Estimates, from a fitted model

# ML-estimated melting point [K]; ML-estimated thermal conductivity k [W/(m K)]; ML-estimated formation enthalpy [eV/atom]
Re₆CsS₈Cl₃ 1076, 1.9, -0.76
Gd₂O₅Si 2216, 2.7, -3.66
Rb6Nd2MnI14 813, 0.44, -1.57
intermetallic Lu₂₆Sn₈Zn₉ 1541, 6.3, -0.56
PdSn₂Rb₂Cs₂Br₁₂ 734, 0.37, -1.35
RbSi3 1026, 3.9, -0.08
intermetallic Mg₅Sn₃ 983, 5.1, -0.23
intermetallic DyAl₃Co₂ 1545, 17, -0.51
ordered Cs₀.₅Na₀.₅Cl 857, 0.9, -2.21
Ce2Ti4O11 2025, 2.4, -3.49
FI 352, 1.2, -0.87
GaIr3 1788, 13, -0.22
PBr₃S 352, 1.0, -0.45
SiAgSeN 1065, 1.2, -0.42
Fm3̄m GePd₂ 1365, 29, -0.54
Ni₇Ge₂ (nickel germanide) 1401, 17, -0.26
RbSn2 822, 1.2, -0.27
MgO₆ (magnesium oxide) 541, 3.2, -0.70
Tl₃NiF₅ (thallium nickel fluoride) 826, 0.8, -1.91
La3F2 1470, 16, -2.34
LiS2 698, 2.9, -0.75
NaH₄F₅ 314, 2.6, -1.97
Rb2SrSi 901, 0.9, -0.17
LaHBr₄ 695, 1.0, -1.72